Estimates from a network trained on simulations for real and hypothetical materials (not simulated directly)

compound & space group & system & method & work function [eV] \\
\hline
trigonal Ti₆OC(112̄3) slab & P3̄1c, trigonal & - & ML-r2SCAN & 4.0 \\
orthorhombic Mn₇Zn₈(105) slab & Immm, orthorhombic & - & ML-r2SCAN & 4.4 \\
orthorhombic Zn₅Ni₃Ag(010) slab & Pmc2₁, orthorhombic & - & ML-r2SCAN & 4.4 \\
Fe3N & Pnma & (001) surface & ML-r2SCAN & 4.2 \\
orthorhombic HfV₃N(010) slab & Pmn2₁, orthorhombic & - & ML-r2SCAN & 3.8 \\
Zr6Al5B24W3C & Cm & (010) surface & ML-r2SCAN & 4.2 \\
tetragonal TiV₇B₂C₂N₂(101) slab & I4mm, tetragonal & - & ML-PBEsol & 3.9 \\
tetragonal Y₂AgIn₈(103) slab & P4/mmm, tetragonal & - & ML-r2SCAN & 4.0 \\
Ta4TiNb3B4 & P4/nmm & (112) surface & ML-r2SCAN & 3.8 \\
cubic Fe₂CrGe(110) slab & F4̄3m, cubic & - & ML-r2SCAN & 4.6 \\
tetragonal Sc₅PtCu₂(101) slab & I4/mcm, tetragonal & - & ML-PBEsol & 3.3 \\
monoclinic ThPo₂Cl₂(201̄) slab & C2/m, monoclinic & - & ML-r2SCAN+rVV10 & 4.7 \\